Surrogate-model predictions

formula & symmetry & case & functional & result \\
\hline
4H-SiC & P63mc & As on C's site next to Zn on C's site & estimated HSE06 & binding energy of the complex (EF at the CBM, energy cost of separating the pair) 0.68 eV \\
θ-Al2O3 & - & diffusion of interstitial Fe, charge state 0 & ML-estimated r²SCAN & migration barrier 0.17 eV \\
β-Ga2O3 & - & diffusion of interstitial As, charge state -1 & estimated r²SCAN & migration barrier 0.5 eV \\
Cu2 O1 & Pn-3m & Y–H complex (Y(Cu)–H(i)) & ML-estimated HSE06 & binding energy of the complex (EF at midgap, energy cost of separating the pair) 1 eV \\